ML-r2SCAN predicts that Zr4NiPt in Cmmm has an Im ε_inter at ħω = 1 eV of 43.8.
ML-r2SCAN predicts that cubic hafnium nickel germanide (Hf2NiGe) in Fm-3m, No. 225 has an Im ε_inter at ħω = 1 eV of 35.8.
ML-r2SCAN gives rhombohedral intermetallic Sc2CuAg3 in R-3m, No. 166 an Im ε_inter at ħω = 1 eV of 23.6.
ML-r2SCAN predicts that monoclinic C16Mg7Si7Ta3Zr28 in P2/m, No. 10 has an Im ε_inter at ħω = 1 eV of 28.4.
ML-r2SCAN gives tetragonal intermetallic TiGa4Al3 in I4/mmm, No. 139 an Im ε_inter at ħω = 1 eV of 61.
ML-r2SCAN gives cubic platinum manganese magnesium germanide (PtMnMgGe) in F-43m, No. 216 an Im ε_inter at ħω = 1 eV of 21.3.
ML-r2SCAN gives Sr2Ag4Zn3Pd in P-43m an Im ε_inter at ħω = 1 eV of 33.7.
ML-r2SCAN predicts that tetragonal intermetallic Nb5W3 in P4/mmm, No. 123 has an Im ε_inter at ħω = 1 eV of 24.0.
ML-r2SCAN predicts that SbMg9Zn2 in I41/amd has an Im ε_inter at ħω = 1 eV of 71.
ML-r2SCAN gives hexagonal intermetallic MgAgAl in P6_3/mmc, No. 194 an Im ε_inter at ħω = 1 eV of 38.4.
ML-r2SCAN predicts that tetragonal intermetallic Li2MnCo2Pd3 in P-42m, No. 111 has an Im ε_inter at ħω = 1 eV of 34.2.
ML-r2SCAN predicts that orthorhombic intermetallic V2Ru3Pt3 in Pmmm, No. 47 has an Im ε_inter at ħω = 1 eV of 60.
ML-r2SCAN gives tetragonal intermetallic Sc2MnRh3 in P4/mmm, No. 123 an Im ε_inter at ħω = 1 eV of 41.5.
ML-r2SCAN gives AgMn6Sc5 in Cmmm an Im ε_inter at ħω = 1 eV of 30.7.
ML-r2SCAN predicts that orthorhombic C3Fe12Si2Ti3 in Cmcm, No. 63 has an Im ε_inter at ħω = 1 eV of 38.8.
ML-r2SCAN gives monoclinic intermetallic BaZn5 in C2/m, No. 12 an Im ε_inter at ħω = 1 eV of 34.3.